Typical value at room temperature, ML-estimated coefficient of linear thermal expansion of Ca₅Sb₄: 18.0 ×10⁻⁶ K⁻¹